Estimated by a model fitted to DFT

compound & method & work of separation [J/m²] \\
\hline
P4/nmm ZrS(001) on Pm-3n Nb3Te(100) & surrogate r2SCAN+rVV10 & 2.15 \\
Fd-3m YPt2(110) on Pm-3m LuMg(100) & surrogate r2SCAN+rVV10 & 4.22 \\